Calculated results with some random noise added

According to approximate HSE06, substitutional Zr on the Hf site adjacent to Al at a site normally held by Hf in monoclinic HfO2 (remark: the host may rearrange around Al_Hf–Zr_Hf(+1)) has a transition level above valence band (+1/0) of 0.64 eV.